Estimated by a model fitted to DFT

formula  method  remark  result
cubic cobalt monosilicide (111)/rhombohedral SrSn2As2(0001)  ML-r2SCAN+rVV10  -  work of separation per unit area 1.64 J/m2
Pm-3m TmAu(100) on R-3m Sb(01-15)  ML-r2SCAN+rVV10  -  work of separation per unit area 2.11 J/m2
In(101) on Si-ended RuSi(111) (caesium chloride structure)  ML-r2SCAN+rVV10  this method has passed no lab check, and failed one on pairs that react  interface separation energy 1.6 J/m2
orthorhombic Ba3P4(110)/orthorhombic rhodium(III) sulfide (100)  ML-r2SCAN+rVV10  -  work of separation per unit area 1.23 J/m2
tetragonal pentatantalum trisilicide (110)/body-centered tetragonal indium(001)  ML-r2SCAN+rVV10  -  work of separation per unit area 2.51 J/m2
trigonal dititanium oxide (01-11)/monoclinic Nb2Se(001)  ML-r2SCAN+rVV10  -  work of separation per unit area 1.97 J/m2
orthorhombic copper monotelluride (001)/B2 YAg(110)  ML-r2SCAN+rVV10  -  work of separation per unit area 1.42 J/m2
hexagonal holmium(10-11)/tetragonal Sr4P2O(001)  ML-r2SCAN+rVV10  this method failed a lab check: work of separation  work of separation per unit area 1.16 J/m2
I-42d AgAlSe2(110) on I4/mcm KN3(112)  ML-r2SCAN+rVV10  -  work of separation per unit area 0.6 J/m2
Cmcm FeAl6(001) on P-3m1 Ge2Sb2Te5(0001)  ML-r2SCAN+rVV10  this method failed a lab check: work of separation  work of separation per unit area 0.91 J/m2
cubic AuZn(110)/L12 CuAu3(100)  ML-r2SCAN+rVV10  -  work of separation per unit area 2.7 J/m2
rhenium(0001) deposited on molybdenum trioxide (100)  ML-r2SCAN+rVV10  this method failed a lab check: a work of adhesion's change between two substrates  interface separation energy 1.33 J/m2
monoclinic Nb2Se3(10-1)/trigonal germanium dioxide (01-11)  ML-r2SCAN+rVV10  this method failed a lab check: work of separation  work of separation per unit area 0.83 J/m2
cubic ruthenium aluminide (100)/hexagonal LaGa2(0001)  ML-r2SCAN+rVV10  -  work of separation per unit area 4.88 J/m2
cubic cobalt disilicide (110)/L12 ThRh3(100)  ML-r2SCAN+rVV10  -  work of separation per unit area 4.75 J/m2
rhombohedral alumina(01-12)/scheelite-type SrZnF4(101)  ML-r2SCAN+rVV10  -  work of separation per unit area 1.82 J/m2
orthorhombic AuSn4(001)/tetragonal Ti5Si4(100)  ML-r2SCAN+rVV10  -  work of separation per unit area 2.02 J/m2
cubic tetrairon nitride (100)/cubic FeNi3(100)  ML-r2SCAN+rVV10  -  work of separation per unit area 5.34 J/m2
iron(110) deposited on yttrium orthovanadate (110)  ML-r2SCAN+rVV10  this method failed a lab check: a work of adhesion's change between two substrates  interface separation energy 1.47 J/m2
P-6m2 TaN(10-10) on Pnma GeSe(100)  ML-r2SCAN+rVV10  this method failed a lab check: work of separation  work of separation per unit area 0.62 J/m2
yttrium(0001) deposited on hafnium monosilicide (111)  ML-r2SCAN+rVV10  this method has passed no lab check, and failed one on pairs that react  interface separation energy 2.72 J/m2
face-centered cubic silver(110)/rhombohedral KSmS2(0001)  ML-r2SCAN+rVV10  this method failed a lab check: work of separation  work of separation per unit area 0.28 J/m2
cubic niobium monoxide (100)/cubic HfW2(100)  ML-r2SCAN+rVV10  -  work of separation per unit area 4.23 J/m2
Fm-3m CoSi2(111) on Pm-3m FeRh(110)  ML-r2SCAN+rVV10  -  work of separation per unit area 3.61 J/m2
Pbcn Mo2C(010) on I4/mcm Mo5Si3(101)  ML-r2SCAN+rVV10  -  work of separation per unit area 5.04 J/m2
orthorhombic silver thiophosphate (100)/orthorhombic calcium bromide (100)  ML-r2SCAN+rVV10  -  work of separation per unit area 0.46 J/m2
Ba(110) on Al-ended Ti2AlC(0001) (211 MAX structure)  ML-r2SCAN+rVV10  this method has passed no lab check, and failed one on pairs that react  interface separation energy 1.49 J/m2
tetragonal zirconia(101)/trigonal InSiTe3(0001)  ML-r2SCAN+rVV10  -  work of separation per unit area 0.35 J/m2
B2 VTc(111)/orthorhombic V2B3(010)  ML-r2SCAN+rVV10  -  work of separation per unit area 5.14 J/m2
Fm-3m Ag(100) on I-42d CdGeAs2(100)  ML-r2SCAN+rVV10  this method failed a lab check: work of separation  work of separation per unit area 1.21 J/m2
hexagonal vanadium phosphide (10-10)/fcc gold(111)  ML-r2SCAN+rVV10  -  work of separation per unit area 1.9 J/m2
hexagonal Pt2Ge(10-10)/tetragonal calcium molybdate (101)  ML-r2SCAN+rVV10  this method failed a lab check: work of separation  work of separation per unit area 0.68 J/m2